Surrogate-model predictions

ML-HSE06 predicts that the As_P-Fe_Ga pair in zinc-blende GaP (remark: shallow levels aren't counted) has a (0/-1) level measured from the valence band maximum of 0.89 eV.

ML-predicted HSE06 gives a complex of Y at a Zr site and a N_i interstitial in monoclinic ZrO2 (remark: shallow levels aren't counted) a transition level above valence band (+3/+2) of 0.25 eV.

surrogate HSE06 gives Cd occupying one Si site directly beside Lu substituting for Si in 4H-SiC (P63mc) (remark: shallow levels aren't counted) a transition level above valence band (-1/-2) of 1.23 eV.

ML-predicted HSE06 gives the nearest-neighbour configuration of La substituting for Si and As substituting for O in hafnon, HfSiO4 (remark: shallow levels aren't counted) a location of ε(+4/+2) above the valence band edge of 2 eV.

estimated HSE06 predicts that Ga on B's site next to interstitial N in h-BN (P63/mmc) (remark: shallow levels aren't counted) has a thermodynamic charge transition level (0/-1) from the valence band of 2.49 eV.

ML-predicted hybrid DFT (HSE06) predicts that a substitutional Li impurity at the Ge site next to vanadium in an interstitial position in rutile germanium(IV) oxide (remark: shallow levels aren't counted) has a transition level above valence band (+1/0) of 1.37 eV.

estimated HSE06 predicts that a nearest-neighbor pair of O at a Hf site and Mn on the Hf site in monoclinic HfO2 (P21/c) (remark: shallow levels aren't counted) has a E(0/-1) − E_VBM of 1.86 eV.

ML-HSE06 predicts that the 1NN complex of the V_Ga defect with an extra N atom between lattice sites in β-Ga2O3 (C2/m) (remark: shallow levels aren't counted) has a ε(0/-1) above the valence band maximum of 2.24 eV.

estimated HSE06 gives Nb at a site normally held by Mo and one Mg atom in place of a host Mo atom on neighbouring sites in bulk 2H-MoS2 (remark: shallow levels aren't counted) a thermodynamic charge transition level (-2/-3) from the valence band of 1.17 eV.

ML-estimated HSE06 gives a complex of C substituting for Al and Re replacing an Al atom in α-Al2O3 (R-3c) (remark: shallow levels aren't counted) a 0/-1 level, VBM-referenced of 4.84 eV.

surrogate HSE06 predicts that the nearest-neighbour pair of the Mn_i defect and P on the Ca sublattice in fluorite CaF2 (remark: shallow levels aren't counted) has a thermodynamic charge transition level (+5/+3) from the valence band of 2.59 eV.

ML-estimated HSE06 gives the P-on-Ti substitution in the first coordination shell of S substituting for O in anatase TiO2 (remark: shallow levels aren't counted) a transition level above valence band (+5/+3) of 1.99 eV.